Neural-network predictions for materials that may not exist (not simulated directly)

glassy Ge31Se15Si16Te38 was studied in ML-r2SCAN with HSE06's shift (remark: a learned potential made the glass; this method failed a lab check), where its estimated Tauc gap equals 0.76 eV.